Machine-learning estimates, not calculations

Formula; Theory; Remark; Work of separation [J/m²]
cubic TaN(100) covered by Mo2N(001); estimated r2SCAN+rVV10; -; 4.37
TiSi-terminated Ti5Si3(0001) with a Cd(0001) overlayer; estimated r2SCAN+rVV10; this method has passed no lab check, and failed one on pairs that react; 1.78
monoclinic BiVO4(110) covered by V3Sb(100); estimated r2SCAN+rVV10; this method failed a lab check: work of separation; 2.06
Pm-3m RuAl(111) on P6/mmm AlB2(0001); estimated r2SCAN+rVV10; -; 5.13
KErS2(10-14) covered by GaAs(110); estimated r2SCAN+rVV10; -; 0.52
Mo2C(101) covered by VN(100); estimated r2SCAN+rVV10; -; 3.27
Im-3m Nb(111) on P43212 Cu2S(101); estimated r2SCAN+rVV10; this method failed a lab check: work of separation; 3.4
trigonal SiO2(01-11) covered by SrMg2Bi2(0001); estimated r2SCAN+rVV10; -; 1.62